Estimates for ideal, clean interfaces

Ho2O2Se(01-11) [P-3m1]/InF3(01-12) [R-3c] junction by ML-predicted r2SCAN+rVV10 => work of separation 1.31 J/m²